Estimates, from a fitted model

Columns: ML-estimated longitudinal sound velocity [km·s⁻¹]; ML-estimated shear modulus G [GPa]
As2 Be3 [P-3m1] = 6.2, 51
praseodymium cerium cobalt oxide (Pr2Ce2Co2O9) = 5.6, 60
yttrium sodium sulfide (Y2Na2S7) = 4.65, 20
Y0.02Cd2.98Sb2 = 2.99, 13
zirconium zinc nickel antimonide (ZrZnNi2Sb2) = 4.72, 49
Pt0.1Ti0.9 intermetallic = 5.4, 48
Hf1 Sb1 Se1 = 4.15, 52
KTlHCl5 = 2.50, 5.8